# A fitted model's guesses for real and hypothetical materials

amorphous Y0.9Si0.1O1.13N0.28 on GaN by ML-r2SCAN with hybrid band edges (remark: a learned potential made the glass; this method failed a lab check) → electron barrier 1.34 eV
amorphous Sc0.6B0.4O1.5 on 4H-SiC by ML-r2SCAN with hybrid band edges (remark: a learned potential made the glass; this method failed a lab check) → electron barrier 1.34 eV
amorphous Y2Zn2O5 on GaN by ML-r2SCAN with hybrid band edges (remark: a learned potential made the glass; this method failed a lab check) → electron barrier 0.36 eV
interface between a-Ti₀.₈Ga₀.₂O₁.₆₃N₀.₁₈ and GaN by ML-r2SCAN with hybrid band edges (remark: a learned potential made the glass; this method failed a lab check) → electron barrier 0.61 eV
interface between a-Al₀.₈Sr₀.₂O₁.₄ and monolayer WSe₂ by ML-r2SCAN with hybrid band edges (remark: a learned potential made the glass; this method failed a lab check) → electron barrier 2.11 eV
amorphous Nb0.8Tb0.2O2.3 on GaN by ML-r2SCAN with hybrid band edges (remark: a learned potential made the glass; this method failed a lab check; 4f levels left out) → electron barrier 0.95 eV
amorphous Sr0.6Al0.4O1.2 on GaN by ML-r2SCAN with hybrid band edges (remark: a learned potential made the glass; this method failed a lab check) → electron barrier 1.80 eV
interface between a-Sr₀.₆Ta₀.₄O₁.₆ and Ge by ML-r2SCAN with hybrid band edges (remark: a learned potential made the glass; this method failed a lab check) → electron barrier 2.50 eV